Machine-learning estimates, not calculations

At the ML-estimated HSE06 level, Zr on Ga's site next to interstitial O in wurtzite GaN shows a binding energy (Fermi level at mid-gap) of 0.61 eV. According to estimated HSE06, the Co_C-O_C complex in diamond has a stabilization energy of the pair in Co_C(-1) + O_C(0) → Co_C–O_C(-1) of 4.29 eV. According to ML-predicted HSE06, the nearest-neighbour configuration of Mg on the Zr sublattice and Ca at a site normally held by Zr in monoclinic ZrO2 has a pair binding energy for a Fermi level at the conduction band's bottom of -0.58 eV. According to surrogate HSE06, the nearest-neighbour configuration of one H atom in an interstitial position and Cu at an interstitial site in rutile SnO2 has a fixed-charge binding energy (q = 0) of 0.01 eV. According to ML-predicted HSE06, a complex of palladium at a silicon site and interstitial silicon in Si-I has a neutral-state association energy of 2.47 eV. According to surrogate HSE06, the Ti_Ge-Li_i pair in rutile GeO2 (space group P42/mnm) has a binding energy (positive if they attract) (between neutral defects) of 0.07 eV. At the ML-HSE06 level, substitutional Sc on the Ga site and N at a site normally held by As side by side in ZB GaAs shows a binding energy (Fermi level at the valence band's top) of 0.54 eV. At the estimated HSE06 level, the first-neighbour pair formed by the H interstitial and an extra Cu atom between lattice sites in bixbyite In2O3 shows a stabilization energy of the pair in Cu_i(+2) + H_i(+1) → Cu_i–H_i(+3) of -0.56 eV.